Estimates for ideal, clean interfaces

Compound  Method  Remark  Result
cubic TaIr<sub>3</sub>(100) deposited on rhombohedral KLaO<sub>2</sub>(0001)  surrogate r2SCAN+rVV10  this method failed a lab check: work of separation  separation work 0.59 J/m²
P42/mnm IrO2(100) on P63/mmc Zn(0001)  surrogate r2SCAN+rVV10  -  separation work 2.42 J/m²
hexagonal Hf<sub>3</sub>Al<sub>3</sub>C<sub>5</sub>(0001) deposited on TiSi<sub>2</sub>(001) [Cmcm]  surrogate r2SCAN+rVV10  -  separation work 2.63 J/m²
Pm-3m Ni3Ge(110) on Fm-3m Ag(100)  surrogate r2SCAN+rVV10  -  separation work 2.75 J/m²
cubic TaIr<sub>3</sub>(111) deposited on C15 YRh<sub>2</sub>(111)  surrogate r2SCAN+rVV10  -  separation work 4.22 J/m²
cubic ScB<sub>12</sub>(100) deposited on tetragonal NbP(001)  surrogate r2SCAN+rVV10  -  separation work 4.11 J/m²
cubic Pd<sub>3</sub>Sn(110) deposited on TiSi<sub>2</sub>(111) [Fddd]  surrogate r2SCAN+rVV10  -  separation work 3.65 J/m²
cubic CdS(110) deposited on orthorhombic SrN<sub>6</sub>(011)  surrogate r2SCAN+rVV10  -  separation work 0.55 J/m²
I4/mcm Hf2Si(211) on Fm-3m Li3Sb(100)  surrogate r2SCAN+rVV10  this method failed a lab check: work of separation  separation work 1.61 J/m²
Pm-3m TiIr3(111) on Cmce CoGe2(110)  surrogate r2SCAN+rVV10  -  separation work 4 J/m²
tetragonal CuAu(101) deposited on antiperovskite Ti<sub>3</sub>AlN(110)  surrogate r2SCAN+rVV10  -  separation work 3.73 J/m²
orthorhombic PdSi(101) deposited on cubic PtAl(100)  surrogate r2SCAN+rVV10  -  separation work 2.46 J/m²
tetragonal TaAs(001) deposited on cubic PbTe(100)  surrogate r2SCAN+rVV10  this method failed a lab check: work of separation  separation work 1.64 J/m²
tetragonal MnIr(112) deposited on orthorhombic AgCuS(010)  surrogate r2SCAN+rVV10  this method failed a lab check: work of separation  separation work 2.46 J/m²
monoclinic MoO<sub>2</sub>(010) deposited on hexagonal La(0001)  surrogate r2SCAN+rVV10  -  separation work 2.92 J/m²
NiAl(110) on TiAl-ended Ti3AlN(111) (antiperovskite structure)  surrogate r2SCAN+rVV10  this method has passed no lab check, and failed one on pairs that react  ideal work of separation (W<sub>sep</sub>) 3.74 J/m²